Approximate values: calculated results with some random noise added.

We report the approximate hybrid DFT (HSE06) binding energy of the complex for neutral pair from neutral constituents (positive means attraction) for the Si-vacancy pair (Si_Ga–Vac_Ga) in InGaZnO4 (#10, compositionally ordered alloy) (remark: Si_Ga–v_Ga can rearrange into a lower defect; the host may rearrange around v_Ga(0); v_Ga can rearrange into a lower defect) as about 2.23 eV.
What does approximate hybrid DFT (HSE06) give for the binding energy of the complex for neutral pair from neutral constituents (positive means attraction) of an oxygen divacancy (Vac_O–Vac_O) in tetragonal GeO2? about 1.16 eV.
Property: binding energy of the complex for neutral pair from neutral constituents (positive means attraction); system: Al on C's site next to S on C's site in C (Fd-3m); approximate hybrid DFT (HSE06) value: 3.8 eV.
Note that the approximate hybrid DFT (HSE06) binding energy of the complex for neutral pair from neutral constituents (positive means attraction) for the Al-Be pair (Al_Ga–Be_i) in wurtzite GaN is about -0.1 eV.
With approximate hybrid DFT (HSE06), the binding energy of the complex for neutral pair from neutral constituents (positive means attraction) for the B-B pair (B_C–B_Si) in 4H-SiC is about 1.7 eV.
With approximate hybrid DFT (HSE06), the binding energy of the complex for neutral pair from neutral constituents (positive means attraction) for the F-Zr pair (F_O–Zr_Sc) in cubic Sc2O3 is 0.90 eV.
Approximate hybrid DFT (HSE06) puts the binding energy of the complex for neutral pair from neutral constituents (positive means attraction) for Hf on Si's site next to Hf on Si's site in β-Si3N4 (P63/m) at about -0.32 eV.
